Estimates, from a fitted model

For each compound: ML-estimated bandgap [electron volts]; ML-estimated bulk modulus [gigapascals]
Cd₀.₉₇Hg₀.₀₃S | 2.30, 60
Si0.02Pb0.98S | 0.49, 52
LiGaP2Se6 | 2.35, 29.1
K₆Sm₀.₈Yb₀.₂B₃O₉ | 4.17, 48.5
tetragonal Ca₀.₉₆Au₀.₀₄Cl₂ (P4₂/mnm) | 5.81, 28.4
Si₀.₀₂₆Ge₀.₉₃₇Al₀.₀₂₉Sn₀.₀₀₈ | 0.70, 70
Li₃CsO₂ | 4.49, 37.7
Na₀.₇₅Li₀.₂₅Cl | 8.38, 26.6